Estimates for ideal, clean interfaces

Calculations on a fcc Ni(100)/tetragonal BaNb4O6(001) junction with ML-predicted r²SCAN+rVV10 yield a work of separation per unit area of 1.87 J/m2.

With ML-predicted r²SCAN+rVV10, we obtain for an orthorhombic NiGe(101)/rhombohedral Th3N4(0001) junction (remark: this method failed a lab check: work of separation) a work of separation per unit area of 1.77 J/m2.

With ML-predicted r²SCAN+rVV10, we obtain for I41/amd WB(001) on F-43m SiC(100) (remark: this method failed a lab check: work of separation) a work of separation per unit area of 5.54 J/m2.

Calculations on an orthorhombic MoP2(010)/hexagonal Tm(0001) junction with ML-predicted r²SCAN+rVV10 yield a work of separation per unit area of 3.49 J/m2.

With ML-predicted r²SCAN+rVV10, we obtain for Pna21 CdP2(100) on I-42d AgAlTe2(110) a work of separation per unit area of 0.38 J/m2.

With ML-predicted r²SCAN+rVV10, we obtain for a cubic Nb3Sn(111)/tetragonal TiAl3(101) junction a work of separation per unit area of 3.54 J/m2.

Calculations on a L12 HfIr3(111)/monoclinic MoO2(100) junction with ML-predicted r²SCAN+rVV10 yield a work of separation per unit area of 2.77 J/m2.

Calculations on a cubic Ir3Ge7(110)/bcc Cr(100) junction with ML-predicted r²SCAN+rVV10 yield a work of separation per unit area of 3.1 J/m2.

With ML-predicted r²SCAN+rVV10, we obtain for Fd-3m TiW(110) [bcc (110)] on Cc Cu2SiSe3(010) (remark: this method failed a lab check: work of separation) a work of separation per unit area of 2.98 J/m2.

With ML-predicted r²SCAN+rVV10, we obtain for a B2 HoMg(100)/cubic ZrMo2(100) junction a work of separation per unit area of 3.53 J/m2.

Calculations on a cubic CeO2(111)/hexagonal MoS2(0001) junction with ML-predicted r²SCAN+rVV10 yield a work of separation per unit area of 0.41 J/m2.

Calculations on an orthorhombic Cu2SnTe3(010)/tetragonal GeO2(100) junction with ML-predicted r²SCAN+rVV10 (remark: this method failed a lab check: work of separation) yield a work of separation per unit area of 0.36 J/m2.

Calculations on a CsCl-type TmTl(110)/orthorhombic Co2Si(100) junction with ML-predicted r²SCAN+rVV10 yield a work of separation per unit area of 3.49 J/m2.

Calculations on a hexagonal Ru2B3(10-12)/hexagonal Co(10-11) junction with ML-predicted r²SCAN+rVV10 yield a work of separation per unit area of 4.36 J/m2.

Calculations on I4/mcm CuAl2(110) on Pm-3m UO3(100) with ML-predicted r²SCAN+rVV10 (remark: this method failed a lab check: work of separation) yield a work of separation per unit area of 1.95 J/m2.

Calculations on a tetragonal Ti3Ge(110)/cubic Nb3Pt(110) junction with ML-predicted r²SCAN+rVV10 yield a work of separation per unit area of 3.93 J/m2.

With ML-predicted r²SCAN+rVV10, we obtain for a hexagonal TiB2(10-11)/hexagonal WB2(0001) junction a work of separation per unit area of 5.3 J/m2.

Calculations on a WC-type ZrTe(10-10)/cubic NbO(100) junction with ML-predicted r²SCAN+rVV10 yield a work of separation per unit area of 1.52 J/m2.

Calculations on Fm-3m LaS(100) on Pnma SrHfO3(010) with ML-predicted r²SCAN+rVV10 (remark: this method failed a lab check: work of separation) yield a work of separation per unit area of 1.82 J/m2.

Calculations on an orthorhombic VB(010)/tetragonal CrO2(100) junction with ML-predicted r²SCAN+rVV10 yield a work of separation per unit area of 3.84 J/m2.

With ML-predicted r²SCAN+rVV10, we obtain for a tetragonal Nb4N5(001)/bcc Ta(100) junction a work of separation per unit area of 3.61 J/m2.

Calculations on a cubic NiMnSb(111)/hexagonal CdSe(0001)A junction with ML-predicted r²SCAN+rVV10 (remark: this method failed a lab check: work of separation) yield a work of separation per unit area of 1.48 J/m2.

Calculations on a tetragonal TiAlN2(001) [rock salt (100)]/trigonal SrSb2O6(10-12) junction with ML-predicted r²SCAN+rVV10 (remark: this method failed a lab check: work of separation) yield a work of separation per unit area of 2.12 J/m2.

Calculations on Fddd TiSi2(001) on P4/mmm CuAu(110) with ML-predicted r²SCAN+rVV10 yield a work of separation per unit area of 2.83 J/m2.

With ML-predicted r²SCAN+rVV10, we obtain for a cubic TbHg(111)/orthorhombic InS(010) junction (remark: this method failed a lab check: work of separation) a work of separation per unit area of 2.99 J/m2.

Calculations on a cubic Nb3Sn(110)/bcc Mo(110) junction with ML-predicted r²SCAN+rVV10 yield a work of separation per unit area of 5.08 J/m2.

With ML-predicted r²SCAN+rVV10, we obtain for a CrB-type NiB(010)/tetragonal RbN3(001) junction (remark: this method failed a lab check: work of separation) a work of separation per unit area of 0.5 J/m2.

With ML-predicted r²SCAN+rVV10, we obtain for a tetragonal CoGa3(001)/tetragonal Ni3P(110) junction a work of separation per unit area of 2.66 J/m2.

Calculations on P63/mmc ZrNi3(0001) on Pnma BaI2(001) with ML-predicted r²SCAN+rVV10 (remark: this method failed a lab check: work of separation) yield a work of separation per unit area of 0.91 J/m2.

With ML-predicted r²SCAN+rVV10, we obtain for a hexagonal Zr5Si3(10-10)/tetragonal Nb3Si2(110) junction a work of separation per unit area of 4.04 J/m2.

With ML-predicted r²SCAN+rVV10, we obtain for a tetragonal TiSb2(101)/orthorhombic SiS2(010) junction (remark: this method failed a lab check: work of separation) a work of separation per unit area of 0.32 J/m2.

Calculations on Pt(001) on Mo-ended Mo3Si(110) (A15 structure) with ML-predicted r²SCAN+rVV10 (remark: this method has passed no lab check, and failed one on pairs that react) yield an interface separation energy of 5.58 J/m2.